Estimated by a model fitted to DFT

Q: What does ML-HSE give for a pair made of an interstitial Be atom and Ga-site Sr in β-Ga2O3?
A: The association energy (Sr_Ga (q = -1) + Be_i (q = +2) ⇌ (Sr_Ga-Be_i) (q = +1), positive if bound) is 1.1 eV.

Q: What does ML-predicted HSE give for a pair made of an interstitial Co atom and O-site F in baddeleyite (ZrO2)?
A: The association energy (F_O (q = +1) + Co_i (q = +3) ⇌ (F_O-Co_i) (q = +4), positive if bound) is -0.53 eV.

Q: What does estimated HSE give for a vacancy of O next to interstitial vanadium (V, which isn't a vacancy) in monoclinic HfO2 [P21/c]?
A: The association energy (V_O (q = -1) + vanadium_i (q = -2) ⇌ (V_O-vanadium_i) (q = -3), positive if bound) is 1.39 eV.

Q: What does ML-predicted HSE give for a pair made of Ge-site P and Ge-site Au in zinc-blende SiGe (chemically ordered alloy)?
A: The association energy (Au_Ge (q = -1) + P_Ge (q = +1) ⇌ (Au_Ge-P_Ge) (q = 0), positive if bound) is 0.55 eV.

Q: What does ML-HSE give for a pair made of La-site Sr and La-site C in A-type La2O3?
A: The association energy (Fermi energy at the conduction band edge, positive if bound) is -0.35 eV.

Task: estimate the estimated HSE result for a pair made of an interstitial H atom and Zr-site Ba in HfZrO4 [Pc] (chemically ordered alloy).
Answer: association energy (Ba_Zr (q = +1) + H_i (q = +1) ⇌ (Ba_Zr-H_i) (q = +2), positive if bound) 0.23 eV

Q: What does ML-estimated HSE give for a pair made of Y-site Zr and O-site Te in cubic Y2O3 [Ia-3]?
A: The association energy (Te_O (q = 0) + Zr_Y (q = 0) ⇌ (Te_O-Zr_Y) (q = 0), positive if bound) is 0.81 eV.

Q: What does ML-estimated HSE give for a pair made of O-site S and O-site F in hexagonal GeO2?
A: The association energy (F_O (q = +1) + S_O (q = 0) ⇌ (F_O-S_O) (q = +1), positive if bound) is 0.53 eV.

Q: What does ML-predicted HSE give for a pair made of Si-site P and Si-site Ge in α-quartz SiO2?
A: The association energy (Ge_Si (q = 0) + P_Si (q = -1) ⇌ (Ge_Si-P_Si) (q = -1), positive if bound) is 1.11 eV.

Q: What does ML-estimated HSE give for a pair made of substitutional Zn and substitutional In in Ge?
A: The association energy (In_Ge (q = -1) + Zn_Ge (q = -2) + 2 h⁺ ⇌ (In_Ge-Zn_Ge) (q = -1), positive if bound) is 0.06 eV.

Task: estimate the surrogate HSE result for a pair made of W-site Re and W-site Ba in 2H-WSe2.
Answer: association energy (Ba_W (q = -2) + Re_W (q = +1) ⇌ (Ba_W-Re_W) (q = -1), positive if bound) 0.96 eV

Task: estimate the ML-HSE result for a pair made of Ca-site W and Ca-site Si in cubic CaF2.
Answer: association energy (Fermi energy at mid-gap, positive if bound) -0.61 eV

Task: estimate the ML-HSE result for a vacancy of Si next to interstitial Na in diamond cubic Si [Fd-3m].
Answer: association energy (Fermi energy at mid-gap, positive if bound) 0.87 eV

Task: estimate the surrogate HSE result for a pair made of a C self-interstitial and Si-site Pt in 4H-SiC.
Answer: association energy (Fermi energy at the conduction band edge, positive if bound) 1.17 eV

Q: What does ML-HSE give for La on Mo's site next to Nb on Mo's site in 2H-MoS2 [P63/mmc]?
A: The association energy (neutral pair from neutral constituents, positive if bound) is 0.56 eV.

Q: What does surrogate HSE give for a pair made of Sb-site N and Ga-site Hf in GaSb?
A: The association energy (Hf_Ga (q = +1) + N_Sb (q = 0) + 2 e⁻ ⇌ (Hf_Ga-N_Sb) (q = -1), positive if bound) is 0.63 eV.